Neither calculated nor measured, every value below is a machine-learned model's estimate of what the named method would find. Some random noise has been added.

Note on a single phosphorus atom replacing Ge in the interfacial region of ZrSi/Ge (110) (remark: an idealized interface): segregation energy (best interface site versus semiconductor bulk, negative values favour pile-up) with ML-predicted r2SCAN is -1.6 eV.
For tantalum at an interstitial site sitting between the ZrGa2 (relaxed from COD 1522709) film and the Ge (100) surface (remark: an idealized interface), the segregation energy per atom (most stable interface position minus a position inside the semiconductor) at the ML-predicted r2SCAN level of theory is -3.2 eV.
Modelling the VSi2/Ge (110) heterointerface hosting a single chlorine interstitial (remark: an idealized interface) with ML-predicted r2SCAN, one finds that the interface segregation energy (referenced to the dopant inside the semiconductor, negative if the best interface site attracts it) is -3.08 eV.
For a system consisting of a single manganese interstitial at the Si (111) face beneath a layer of Ta2Co (remark: an idealized interface), the ML-predicted r2SCAN dopant segregation energy (best interface site relative to the semiconductor interior, negative if the interface is preferred) is -2.01 eV.
For the TiC/Si (111) interface with one zirconium atom in an interstitial position (remark: an idealized interface), ML-predicted r2SCAN gives the best-site segregation energy as -1.9 eV.
The interfacial segregation energy (energy at the preferred interface site, taking the semiconductor interior as zero) for germanium on the Si sublattice at the interface of ErS (relaxed from COD 1527342) on Si (111) (remark: an idealized interface), according to ML-predicted r2SCAN, is 0.2 eV.
In the case of one boron atom in place of a host Si atom at the interface of Au on Si (100) (remark: an idealized interface), the solute segregation energy (energy with the dopant at its preferred interface site less that with it in the semiconductor) from ML-predicted r2SCAN is -0.3 eV.
Within the ML-predicted r2SCAN approximation, the solute segregation energy (energy with the dopant at its preferred interface site less that with it in the semiconductor) for chlorine at an interstitial site at the boundary between SiGe (100) and a film of Ti5Si3 (remark: an idealized interface) takes the value -3.4 eV.
Turning to the amorphous Zn0.7Zr0.3O1.3/Si (100) interface with an interstitial zinc atom (remark: an idealized interface; a learned potential made the glass), the ML-predicted r2SCAN bulk-to-interface segregation energy amounts to -1.2 eV.
Using ML-predicted r2SCAN, we find that the interface segregation energy (referenced to the dopant inside the semiconductor, negative if the best interface site attracts it) for a substitutional sulfur atom sitting between the Hf3Si2 film and the Ge (111) surface (remark: an idealized interface) is about -3.7 eV.
The short answer is that the ML-predicted r2SCAN dopant segregation energy (positive if the dopant prefers the semiconductor interior to every interface site) for silver at an interstitial site at the plane of contact between RhSi and SiGe (110) (remark: an idealized interface) is -2.40 eV.
In ML-predicted r2SCAN, the bulk-to-interface segregation energy associated with one tellurium atom in place of a host Si atom at an interface site in the Sb/Si (111) stack (remark: an idealized interface) is -2.0 eV.
Evaluating the segregation energy (negative when the best interface site is more stable than a site inside the semiconductor) for an extra sodium atom between lattice sites at the plane of contact between Li (bcc) and SiGe (110) (remark: an idealized interface) with ML-predicted r2SCAN gives about -0.76 eV.
When Cr3Si on Si (110) with a single vanadium interstitial at the interface (remark: an idealized interface) is treated with ML-predicted r2SCAN, the minimum segregation energy (interface minus semiconductor interior, at the most favourable site) is -2.48 eV.
In this work, the dopant segregation energy (best interface site relative to the semiconductor interior, negative if the interface is preferred) for interstitial scandium placed at the Ca5Ge3 (relaxed from COD 1525750)-on-SiGe (110) interface (remark: an idealized interface) at the ML-predicted r2SCAN level is about -1.96 eV.
With exchange and correlation described by ML-predicted r2SCAN, the segregation energy (final minus initial energy as the dopant leaves the semiconductor interior for the best interface site) for platinum at an interstitial site located at the Si (110)/Zr5Ge3 boundary (remark: an idealized interface) is -2.8 eV.
The table lists the ML-predicted r2SCAN segregation energy (dopant energy at the best interface site minus that inside the semiconductor) for the O_i defect at the buried interface of NbB2 (AlB2 type)-covered Si (110) (remark: an idealized interface) as about -0.6 eV.
